compound	symmetry	system	theory	remark	result
La$_5$YO$_{14}$N$_2$	Cmmm	-	ML-DFT-r2SCAN	-	shear modulus 38.9 GPa
Hg$_4$NaSbTe$_3$	P$\bar{4}$3m	-	ML-r²SCAN+rVV10	-	E$_f$ -0.20 eV per atom
YSiSe3	R-3	Pt on Se's site	ML-DFT-HSE06	further charges may be stable	(+/0) thermodynamic transition level above the valence band edge 0.77 eV
Pt(111)–NiGe(210) (MnP structure) interface	-	-	ML-r²SCAN+rVV10	this method failed a lab check	work of interfacial separation per unit area 3.22 J/m²
Sr$_2$TeBr$_2$ (11$\bar{2}$0) surface	R$\bar{3}$m	-	ML-r²SCAN+rVV10	-	ionisation energy 5.08 eV
GaAs$_{0.25}$Sb$_{0.75}$/Zn$_{0.9375}$Mg$_{0.0625}$Se$_{0.4375}$Te$_{0.5625}$, pseudomorphic on GaSb(001)	-	-	ML-HSE06 + SOC	this method failed a lab check	CBO (Zn$_{0.9375}$Mg$_{0.0625}$Se$_{0.4375}$Te$_{0.5625}$ relative to GaAs$_{0.25}$Sb$_{0.75}$) 0.48 eV
ordered W$_{0.5}$Mo$_{0.5}$Se$_2$	P$\bar{6}$m2	H$_{\mathrm{i}}$ defect	ML-DD-RSH-CAM	further charges may be stable	acceptor ionization energy (0/-) 1.41 eV
AuBaP	P6$_3$/mmc	gold diffusion via vacancies, path: the easiest	ML-r²SCAN on a learned potential's paths	-	migration barrier E$_m$ 1.55 eV
GaLuO$_3$	P6$_3$/mmc	-	ML-DFT-HSE06	-	electronic contribution to the dielectric constant 3.72
Rb2OsO2F4	I4/mmm	-	ML-DFT-r2SCAN	-	average electron effective mass 8.5 m₀
Mo$_2$V$_4$C$_5$	C2/m	-	ML-DFT-r2SCAN	-	Drude plasma frequency 3.69 eV
RbY(SeO4)2	I-4	-	ML-DFT-r2SCAN	-	bulk modulus B 80 GPa
Ag$_2$BiNi$_2$V$_2$O$_{12}$Sb	C2/c	-	ML-r²SCAN+U	-	bulk modulus B 105 GPa
Ge$_{38}$Se$_{54}$Si$_8$ glass	-	-	ML-DFT-HSE06	a learned potential made the glass	estimated electronic band gap ignoring tail states 2.04 eV
PtNb$_2$Se$_6$	Amm2	-	ML-DFT-r2SCAN	-	electrical resistivity at 300 K 97 μΩ cm
RhMnBiO$_6$	P4$_2$nm	-	ML-DFT-HSE06	-	estimated electronic band gap 0.34 eV